Estimates, from a fitted model

Columns: ML-estimated melting temperature T_m [K]; ML-estimated formation enthalpy [eV/at.]; ML-estimated thermal conductivity k [W m⁻¹ K⁻¹]; ML-estimated bulk modulus [GPa]
TiCrS4 = 1340 -1.1 4.0 46.4
Zr3Hg2P3Cl5 = 1021 -1.4 2.3 31.3
K3PrBr6 = 914 -2.1 0.67 14.1
KB2 = 1535 0.02 29 56
Ga2BaSiSe6 = 1228 -1.1 0.65 39.5
Ho2Te3 = 1831 -1.6 1.4 43.8
Ru8Ho26Sb9 = 1578 -0.8 1.5 73
CdTi2O5 = 1700 -2.8 3.6 160
CoHfSi = 2129 -0.9 6.3 180
GeHg = 458 0.08 19 45.6
TcCsO4 = 816 -1.8 1.5 16.9
NiFI = 1105 -1.2 3.6 28.5
Co2VMn = 1656 -0.18 37 197
Zn11Eu = 1030 -0.23 25 75
K2CeCl5 = 930 -2.5 1.0 21.8
La0.1Sr0.9B6 = 2736 -0.47 20 163
YGe2 [Fd-3m] = 1346 -0.65 13 76
Ni3SbTeI7 = 705 -0.31 0.80 20.4
CaSeBr6 = 610 -0.9 0.73 12.8
Li2CoBr4 = 708 -1.3 1.1 20.2
YGaAg = 1377 -0.54 17 85
FeGd3O6 = 2187 -3.3 3.6 148
EuBr3 = 879 -2.0 1.1 23.8
TiIr2 [Fddd] = 2288 -0.68 23 276